Predictions of a model fitted to DFT (not simulated directly)

[an ML model of a learned potential] melt-quenched amorphous Ge–As–Te–Se (15 at.% Ge, 44 at.% As, 24 at.% Te and 17 at.% Se): specific mass = 4.79 g/cc
[ML-r2SCAN meta-GGA] Be dissolved in Cu at 500 K: segregation free energy at grain boundaries (ΔF_seg) = -0.41 eV
[ML-r2SCAN meta-GGA] ZnYCsSe3 (Cc): estimated energy band gap = 2.66 eV
[ML-r²SCAN+rVV10] FeLaAc3P4 (P4/mmm): estimated energy band gap = 0.00 eV
[ML-r2SCAN meta-GGA] Li2CdSiO4 (Pmn21): hole effective mass = 3.3 mₑ
[ML-r²SCAN+rVV10 with HSE06 band edges] NbN(100)/1L-MoTe2 junction (remark: this method failed a lab check): n-type barrier height = 0.32 eV
[ML-r2SCAN meta-GGA] V4ThAsN2 (P-6m2): shear modulus G = 85 GPa
[ML-r²SCAN+rVV10 with HSE06 band edges] ZnLi2SeS (P-1), substitutional As on the S site (AsS) (remark: further charges may be stable): (0/1-) CTL above the VBM = 1.35 eV